A fitted model's guesses for materials that may not exist

* Sc4Sb2CrSe [P2/m]: ML-r2SCAN meta-GGA interband contribution to ε_2 at 3 eV 12.0
* ordered Y₄CuAg₇Sn₃.₅Ge₀.₅ [P-6m2]: ML-r2SCAN meta-GGA interband contribution to ε_2 at 3 eV 12.8
* CaIrSn₂ [Cmcm]: ML-r2SCAN meta-GGA interband contribution to ε_2 at 3 eV 13.3
* Cu₈Ir [I4/mmm]: ML-r2SCAN meta-GGA interband contribution to ε_2 at 3 eV 10.1
* Gd3Pt4P2 [R-3m]: ML-r2SCAN meta-GGA interband contribution to ε_2 at 3 eV 11.1
* DyRh₂Si₂ [I4/mmm]: ML-r2SCAN meta-GGA interband contribution to ε_2 at 3 eV 9.8
* Sr2In3Ga4 [P-1]: ML-r2SCAN meta-GGA interband contribution to ε_2 at 3 eV 15.4
* Ti3Ir2Zn [P4/mmm]: ML-r2SCAN meta-GGA interband contribution to ε_2 at 3 eV 16.7
* Co₃Ni₃V₂ [Pmmm]: ML-r2SCAN meta-GGA interband contribution to ε_2 at 3 eV 23.8
* YbCuGa3 [C2/m]: ML-r2SCAN meta-GGA interband contribution to ε_2 at 3 eV 16.3
* CoNbTe₅ [Pca2₁]: ML-r²SCAN+rVV10 interband contribution to ε_2 at 3 eV 14.0
* Al₂Ga₅Sc₄ [P2/m]: ML-r2SCAN meta-GGA interband contribution to ε_2 at 3 eV 16.1
* Al₂Au₄CoLa [R-3m]: ML-r2SCAN meta-GGA interband contribution to ε_2 at 3 eV 10.9
* Pd₆SiSn₂ [P-62m]: ML-r2SCAN meta-GGA interband contribution to ε_2 at 3 eV 10.6
* Ca6Y3IrRh2 [P63/m]: ML-r2SCAN meta-GGA interband contribution to ε_2 at 3 eV 8.0
* HfNb₅Ti₆ [C2/m]: ML-r2SCAN meta-GGA interband contribution to ε_2 at 3 eV 17.6
* NSi₃Y₅ [P6₃/mcm]: ML-r2SCAN meta-GGA interband contribution to ε_2 at 3 eV 11.5
* CuIr₄Zn₅ [P4/mmm]: ML-r2SCAN meta-GGA interband contribution to ε_2 at 3 eV 11.0
* AsHf [Fm-3m]: ML-r2SCAN meta-GGA interband contribution to ε_2 at 3 eV 9.4
* HfS₁₂Ti₂Zr₉ [Pm]: ML-r2SCAN meta-GGA interband contribution to ε_2 at 3 eV 8.9
* LaNbAuSi [P-3m1]: ML-r2SCAN meta-GGA interband contribution to ε_2 at 3 eV 13.7
* BaHf₄ [C2/m]: ML-r2SCAN meta-GGA interband contribution to ε_2 at 3 eV 12.7
* AuHf₂Ni₂ [P4/mbm]: ML-r2SCAN meta-GGA interband contribution to ε_2 at 3 eV 14.9
* Ba₃Cu₈V₁₄Y₃ [Cmc2₁]: ML-r2SCAN meta-GGA interband contribution to ε_2 at 3 eV 14.6
* Al₂Au₄LaSc [R-3m]: ML-r2SCAN meta-GGA interband contribution to ε_2 at 3 eV 9.2
* As₄Ba₃Ni₄ [Immm]: ML-r²SCAN+rVV10 interband contribution to ε_2 at 3 eV 6.26
* Ca3Cu7Pt4 [C2/m]: ML-r2SCAN meta-GGA interband contribution to ε_2 at 3 eV 11.3
* ordered CaZr₄CoSi₀.₅Sn₁.₅ [P1]: ML-r2SCAN meta-GGA interband contribution to ε_2 at 3 eV 14.2
* NiSeSi [Pbcn]: ML-r²SCAN+rVV10 interband contribution to ε_2 at 3 eV 21.1
* AgGeY [P-62m]: ML-r2SCAN meta-GGA interband contribution to ε_2 at 3 eV 17.5
* MnSe₆V₃ [R3]: ML-r2SCAN meta-GGA interband contribution to ε_2 at 3 eV 10.0
* MoRh₆Ti [P-6m2]: ML-r2SCAN meta-GGA interband contribution to ε_2 at 3 eV 32.1